compound & space group & system & functional & remark & acceptor ionization energy (-/0) [eV] \\
\hline
Zn$_2$TaN$_3$ & C2/m & P-for-N substitution & ML-r2SCAN with HSE06 band edges & further charges may be stable & 2.13 \\
BaAgTeI & P4/nmm & vacant I site & ML-DD-RSH-CAM & further charges may be stable & 2.33 \\
ZnInAg$_5$GeS$_7$ & P2$_1$/c & O-for-S substitution & ML-r2SCAN with HSE06 band edges & further charges may be stable & 2.01 \\
MgZn$_2$Te$_3$ & Cc & antisite Te on the Zn sublattice & ML-r2SCAN with HSE06 band edges & further charges may be stable & 1.51 \\